Surrogate-model predictions for known or invented materials.

## BaZrO3(100) with a Xe(100) overlayer
ML-r2SCAN+rVV10 results
shortest distance across: 3.5 Å

## BaZrO3(100) with a CoSi2(111) overlayer
ML-r2SCAN+rVV10 results
shortest distance across: 1.7 Å

## F-43m BN(110) on P6/mmm FeSn(10-10)
ML-r2SCAN+rVV10 results
shortest distance across: 2.1 Å

## SrTiO3(100) with an AlAs(111)A overlayer
ML-r2SCAN+rVV10 results
shortest distance across: 1.8 Å